Calculated results with some random noise added

{"compound": "GeO2", "system": "B_int, q = +3, rutile", "method": "approximate r2SCAN", "migration enthalpy (along [0 0 1]) [eV]": 0.91}
{"compound": "β-Ga2O3", "system": "Zr(i)(+4)", "method": "approximate HSE06", "remark": "In r2SCAN a form with the displaced host atom further from the guest, or the host further rearranged, lies up to 0.2 eV below the lowest compact form", "long-range migration barrier (along [0 1 0]) [eV]": 1.26}
{"compound": "rhombohedral yttrium oxide fluoride", "space_group": "R-3m", "system": "migration of the vanadium interstitial, charge state +2, unpaired electrons: 3", "method": "approximate r²SCAN", "remark": "r2SCAN's barrier changed by +0.32 eV from the smaller supercell to the larger, so it may not be converged in the cell's size; In r2SCAN the search met a form with two or more host atoms on other elements' sites, 3.3 eV under the path's top", "three-dimensional migration energy [eV]": 3.97}
{"compound": "SrTiO3", "space_group": "I4/mcm", "system": "+3 state of Au on interstitial sites, tetragonal", "method": "approximate HSE06", "remark": "r2SCAN's barrier changed by -0.31 eV from the smaller supercell to the larger, so it may not be converged in the cell's size", "activation energy for migration (in all three dimensions) [eV]": 3.34}
{"compound": "TiO2", "space_group": "I41/amd", "system": "-1 state of the interstitial Cl atom, anatase", "method": "approximate r2SCAN", "diffusion barrier (within the (0 0 1) plane) [eV]": 0.05}
{"compound": "Al2O3", "space_group": "C2/m", "system": "Mg_i carrying total charge +2, θ-phase", "method": "approximate HSE06", "migration enthalpy (along [0 1 0]) [eV]": 0.05}
{"compound": "bixbyite Sc2O3", "system": "Al_i in the +3 charge state", "method": "approximate r2SCAN", "migration barrier (in all three dimensions) [eV]": 1.84}
{"compound": "InP", "space_group": "F-43m", "system": "+1 state of Sb_int, zinc-blende", "method": "approximate r2SCAN", "migration barrier (in all three dimensions) [eV]": 1.41}